{"compound": "Ni6Sc8C7", "space_group": "R-3m, No. 166", "method": "ML-r²SCAN", "bulk modulus [GPa]": 146}